Rough figures, taken from calculations and perturbed at random

1. 4H-SiC, Ga-on-Si substitution adjacent to the Sc_Si substitutional defect: approximate HSE06 binding energy for all-neutral constituents -0.08 eV
2. β-Ga2O3, N occupying one O site as a nearest neighbour of one Zr atom in place of a host Ga atom: approximate HSE06 (remark: N_O–Zr_Ga(+5) may not be converged; the host may rearrange around N_O–Zr_Ga(+5)) E(+5/+2) − E_VBM 0.32 eV
3. monoclinic HfO2, substitutional Sc on the Hf sublattice next to Ta replacing a Hf atom: approximate HSE06 binding energy with pair and constituents neutral 4.17 eV
4. zircon (ZrSiO4), substitutional La on the Zr sublattice paired with an O vacancy: approximate HSE06 defect-pair binding energy for La_Zr(-1) + v_O(-1) → La_Zr–v_O(-2) 0.36 eV
5. α-quartz SiO2, complex of the Ga_Si substitutional defect and Ge on the Si sublattice at nearest-neighbour separation: approximate HSE06 E_C − ε(0/-1) 5.99 eV
6. θ-Al2O3, Ga in place of one Al atom next to the Al vacancy: approximate HSE06 (remark: v_Al(+2) can rearrange into a lower defect; the host may rearrange around v_Al(+2)) complex binding energy with E_F at the valence band's top -0.96 eV
7. InGaZnO4 [P2/m], Zn on Ga's site next to a vacancy of Ga, an ordered alloy: approximate HSE06 (remark: Zn_Ga–v_Ga(+1) can rearrange into a lower defect; the host may rearrange around Zn_Ga–v_Ga(+1); the host may rearrange around v_Ga(0); v_Ga can rearrange into a lower defect) reaction energy gain for Zn_Ga(+1) + v_Ga(0) → Zn_Ga–v_Ga(+1) 1.21 eV
8. wurtzite AlN, Be_Al-Y_Al pair: approximate HSE06 (remark: the host may rearrange around Be_Al–Y_Al(+1)) distance of the +1/0 level below the conduction band 4.98 eV
9. MgO [Fm-3m], one H atom in an interstitial position next to substitutional Na on the Mg site: approximate HSE06 0/-2 charge-state transition energy above the VBM 5.38 eV
10. bixbyite Y2O3, Zr on Y's site next to interstitial O: approximate HSE06 complex binding energy, Zr_Y(+1) + O_i(+1) → Zr_Y–O_i(+2) -0.23 eV
11. ZrO2 [P42/nmc], vacancy-mediated fluorine diffusion, tetragonal, on O's site, paired with a vacancy of O, charge +3: approximate r2SCAN (remark: The guest and the vacancy have formal charges of one sign, so they may repel, and be kept together only by the definition) migration energy (within the (0 0 1) plane) 0.91 eV
12. wurtzite GaN, Sn substituting for Ga in the first coordination shell of Mg substituting for Ga: approximate HSE06 complex binding energy with E_F at mid-gap 0.23 eV
13. zinc-blende GaAs, mobile interstitial Si in charge state 0: approximate r2SCAN migration barrier (in all three dimensions) 0.49 eV
14. HfZrO4 [Pc], vacancy on the Hf sublattice as a nearest neighbour of the F_O substitutional defect, an ordered alloy: approximate HSE06 (remark: the host may rearrange around F_O–v_Hf(0); F_O–v_Hf can rearrange into a lower defect; v_Hf(0) can rearrange into a lower defect; the host may rearrange around v_Hf(0); v_Hf can rearrange into a lower defect) binding energy (positive if they attract) (between neutral defects) 4.22 eV
15. ZnO [P63mc], Sn in interstitial configuration [+4], wurtzite: approximate r2SCAN (remark: r2SCAN's barrier changed by +0.32 eV from the smaller supercell to the larger, so it may not be converged in the cell's size; In r2SCAN another form that isn't compact lies up to 0.3 eV below the one that the barrier counts from) long-range migration barrier (within the (0 0 1) plane) 1.45 eV
16. bulk 2H-Se2W [P6_3/mmc, No. 194], interstitial vanadium diffusion, charge state +2, unpaired electrons: 3: approximate DFT (r2SCAN) (remark: r2SCAN's barrier changed by -0.15 eV from the smaller supercell to the larger, so it may not be converged in the cell's size; In r2SCAN, at the lowest form or the saddle, the supercell's whole layers have slid past each other by 0.3 Å, which one atom in a real crystal can't cause, so the real barrier may differ) energy barrier for migration within the (0 0 1) plane 1.19 eV